1L PtSe2 in contact with As(0001)
functional: ML-r2SCAN+rVV10 with HSE06 band edges
remark: this method failed a lab check
electron barrier: 0.42 eV

1L ZrS2 in contact with NiAl(110)
functional: ML-r2SCAN+rVV10 with HSE06 band edges
remark: this method failed a lab check
electron barrier: 0.39 eV

1L SnSe in contact with Re(0001)
functional: ML-r2SCAN+rVV10 with HSE06 band edges
remark: this method failed a lab check
electron barrier: 0.73 eV

1L ZrNCl in contact with NbSe2
functional: ML-r2SCAN+rVV10 with HSE06 band edges
remark: this method failed a lab check
electron barrier: 1.13 eV